Estimated by a model fitted to DFT

According to ML-estimated HSE06, a single F interstitial immediately neighbouring Al occupying one Hf site in polar orthorhombic HfO2 has a binding energy (positive if they attract) (between neutral defects) of 1.5 eV.
According to surrogate HSE06, the Ca_La substitutional defect in the first coordination shell of the Mn interstitial in rhombohedral LaAlO3 in R-3c (remark: shallow levels aren't counted) has a thermodynamic charge transition level (+3/+2) from the valence band of 1.3 eV.
At the ML-predicted HSE06 level, the Pd-on-C substitution and Pd occupying one C site side by side in 3C-SiC in F-43m shows a binding energy (positive if they attract) (Fermi level at the conduction band's bottom) of 0.59 eV.
At the surrogate HSE06 level, substitutional Mg on the B site paired with the Ga-on-B substitution at nearest-neighbour distance in BN in F-43m shows a Fermi-level-dependent binding energy at the conduction band's bottom of -0.3 eV.
According to ML-HSE06, Sr on Zr's site next to interstitial O in monoclinic ZrO2 has a binding energy (positive if they attract) (Sr_Zr(-2) + O_i(-2) → Sr_Zr–O_i(-4)) of -0.13 eV.
According to estimated HSE06, S substituting for As in the first coordination shell of an extra Li atom between lattice sites in ZB GaAs (remark: shallow levels aren't counted) has a ε(+2/0) − E_V of 1.14 eV.
According to surrogate HSE06, a complex of the Zn vacancy and one Ag atom in place of a host Zn atom at nearest-neighbour separation in wurtzite ZnO has a reaction energy gain for Ag_Zn(0) + v_Zn(-1) → Ag_Zn–v_Zn(-1) of 0.68 eV.